# Values estimated by a neural network for materials that may not exist (not simulated directly)

## I-42d ZnSiAs2(100) on P-3m1 Ge2As2Te5(0001)
ML-r2SCAN+rVV10 results
remark: this method failed a lab check
work of separation per unit area: 0.3 J/m2

## Cu(111)/ErMg(110) junction
ML-r2SCAN+rVV10 results
remark: this method failed a lab check
work of separation per unit area: 3.0 J/m2

## MgBe2N2(0001)/Sb2TeSe2(0001) junction
ML-r2SCAN+rVV10 results
remark: this method failed a lab check
work of separation per unit area: 0.3 J/m2

## LaPd3(111)/Rb2PbCl6(111) junction
ML-r2SCAN+rVV10 results
remark: this method failed a lab check
work of separation per unit area: 1.7 J/m2

## CaSO4(100)/Rb2O(100) junction
ML-r2SCAN+rVV10 results
remark: this method failed a lab check
work of separation per unit area: 0.2 J/m2

## Rb2Se(111)/SrSe(100) junction, fit 2
ML-r2SCAN+rVV10 results
remark: this method failed a lab check
work of separation per unit area: 0.3 J/m2

## I-42d AgGaS2(101) on Pnma CaSc2O4(100)
ML-r2SCAN+rVV10 results
remark: this method failed a lab check
work of separation per unit area: 0.9 J/m2

## Nb3Pt(110)/Cu3NbSe4(110) junction
ML-r2SCAN+rVV10 results
remark: this method failed a lab check
work of separation per unit area: 2.6 J/m2

## CuGaTe2(110)/RbLaSe2(10-14) junction, fit 2
ML-r2SCAN+rVV10 results
remark: this method failed a lab check
work of separation per unit area: 0.4 J/m2

## Bi2O2Se(101)/NiSi(001) junction, fit 3
ML-r2SCAN+rVV10 results
remark: this method failed a lab check
work of separation per unit area: 1.5 J/m2

## BAs(110)/hexagonal MoS2(0001) junction
ML-r2SCAN+rVV10 results
remark: this method failed a lab check
work of separation per unit area: 0.3 J/m2

## Fm-3m BaF2(111) on Fm-3m K2SiF6(111)
ML-r2SCAN+rVV10 results
remark: this method failed a lab check
work of separation per unit area: 0.3 J/m2

## Fm-3m Pt(111) on Fm-3m ThGe(100)
ML-r2SCAN+rVV10 results
remark: this method failed a lab check
work of separation per unit area: 3.9 J/m2

## AuSn4(010)/c-BN(100) junction, fit 2
ML-r2SCAN+rVV10 results
remark: this method failed a lab check
work of separation per unit area: 1.4 J/m2

## P63/mmc Tc(0001) on Pbcn AlTaO4(001)
ML-r2SCAN+rVV10 results
remark: this method failed a lab check
work of separation per unit area: 1.7 J/m2

## Na(110)/TiS3(001) junction
ML-r2SCAN+rVV10 results
remark: this method failed a lab check
work of separation per unit area: 1.3 J/m2

## MgSe(100)/Cu(100) junction, fit 2
ML-r2SCAN+rVV10 results
remark: this method failed a lab check
work of separation per unit area: 1.2 J/m2

## Ag3Sn(100)/cubic CdS(111)B junction, fit 3
ML-r2SCAN+rVV10 results
remark: this method failed a lab check
work of separation per unit area: 0.9 J/m2

## Fm-3m NaCl(100) on R-3m Ba3V2O8(0001)
ML-r2SCAN+rVV10 results
remark: this method failed a lab check
work of separation per unit area: 0.4 J/m2

## Nb4AlC3(0001)/YIr2(100) junction
ML-r2SCAN+rVV10 results
remark: this method failed a lab check
work of separation per unit area: 4.5 J/m2

## KMgF3(100)/SrS2(112) junction
ML-r2SCAN+rVV10 results
remark: this method failed a lab check
work of separation per unit area: 0.8 J/m2

## VIr3(111)/FeGa3(001) junction
ML-r2SCAN+rVV10 results
remark: this method failed a lab check
work of separation per unit area: 3.8 J/m2

## AlGaN2(100) [wurtzite (11-20)]/TmMg(110) junction
ML-r2SCAN+rVV10 results
remark: this method failed a lab check
work of separation per unit area: 2.8 J/m2

## P212121 GeF2(101) on P63/mmc Ta3AlC2(0001)
ML-r2SCAN+rVV10 results
remark: this method failed a lab check
work of separation per unit area: 2.8 J/m2